ML-r2SCAN with HSE06 band edges predicts that a P interstitial in Mg3P2 [#137] (in the growth that favours it most) (remark: further charges may be stable) has a formation energy (EF = Eg/2) of 1.98 eV.
an ML model of the study of a defect (r2SCAN, against HSE06's band edges, with one trapped carrier's self-interaction removed) gives Ti replacing Nb in Li8VNb7O24 [#146] (remark: further charges may be stable) a defect formation energy at mid-gap under the most favorable growth conditions of 0.06 eV.
an ML model of the study of a defect (r2SCAN, against HSE06's band edges) gives interstitial Li in AlP [F-43m] (remark: further charges may be stable) a defect formation energy at mid-gap under the most favorable growth conditions of -0.13 eV.
an ML model of the study of a defect (r2SCAN, against HSE06's band edges) gives Mn replacing Se in ZrO(SeO3) [#62] (remark: further charges may be stable) a defect formation energy at mid-gap under the most favorable growth conditions of 1.60 eV.
ML-r2SCAN+rVV10 with HSE06 band edges predicts that Ge replacing Cu in Cu2Al2Te3Se [#5] (in the growth that favours it most) (remark: further charges may be stable) has a formation energy (EF = Eg/2) of 1.89 eV.
ML-r2SCAN+rVV10 with HSE06 band edges gives Na on the Fe site in Na10Fe3Se4S4 [#11] (in the growth that favours it most) (remark: further charges may be stable) a formation energy (EF = Eg/2) of 0.93 eV.
ML-r2SCAN with HSE06 band edges predicts that F replacing S in HfS2 [#227] (in the growth that favours it most) (remark: further charges may be stable) has a formation energy (EF = Eg/2) of -0.39 eV.
ML-r2SCAN+rVV10 with HSE06 band edges gives a vacancy on the Te sublattice in ordered Mg0.5Zn0.5Te [#26] (in the growth that favours it most) (remark: further charges may be stable) a formation energy (EF = Eg/2) of 2.53 eV.
ML-r2SCAN+rVV10 with HSE06 band edges predicts that a H interstitial defect in MgInCl3 [#194] (in the growth that favours it most) (remark: further charges may be stable) has a formation energy (EF = Eg/2) of 1.96 eV.
ML-r2SCAN+rVV10 with HSE06 band edges gives O replacing P in In3NP2 [#9] (in the growth that favours it most) (remark: further charges may be stable) a formation energy (EF = Eg/2) of 0.79 eV.
ML-r2SCAN with HSE06 band edges predicts that a vacancy on the Te sublattice in MgBeTe2 [#122] (in the growth that favours it most) (remark: further charges may be stable) has a formation energy (EF = Eg/2) of 2.96 eV.
ML-r2SCAN with HSE06 band edges gives interstitial H in Y2Pd2O5 [P42/m] (in the growth that favours it most) (remark: further charges may be stable) a formation energy (EF = Eg/2) of 1.36 eV.